Estimated by a model fitted to DFT

compound	system	functional	remark	result
β-Ga2O3	As at a site normally held by O paired with Ti on the Ga sublattice at nearest-neighbour distance	ML-predicted HSE06	shallow levels aren't counted	+2/+1 level relative to the VBM 2.06 eV
zincite (ZnO)	In on Zn's site next to interstitial Zn	ML-HSE06	shallow levels aren't counted	+3/+1 level relative to the VBM 2.22 eV